Estimates, from a fitted model

# ML-estimated characteristic Debye temperature [kelvin]; ML-estimated thermal conductivity [W/(m K)]
HoGa5Pt (P4/mmm) is 290 29.0
GdH2BrO5 (P21) is 300 1.36
Tl3SiTe3 is 100 0.354
ZnAgP is 280 1.75
Ca0.5Eu0.5IrIn4 is 200 18.1
NdCu2Sb is 260 18.8
V2BSe is 530 24.0
AuCuNiSRh is 230 5.2
Nb4Te16Cu3 is 190 3.77
Pd2Cu is 290 88
Ga5Pt13 is 260 18.6
Al1.01Co0.1485Fe0.3465Ni0.495 is 560 29.9
N0.97Ni0.03 is 140 2.13
GdLi2 is 210 12.9
Nb20.4Ru5.7Si0.01Ge3.89 is 410 13.9
AlCo3 is 420 45.9